Output of a DFT surrogate

Calculations on HfCuPd in P4/mmm with ML-r²SCAN yield an optical reflectivity R at 550 nm of 44 %.
Calculations on Zr2GeSb3 in P-4m2 with ML-r²SCAN yield an optical reflectivity R at 550 nm of 52 %.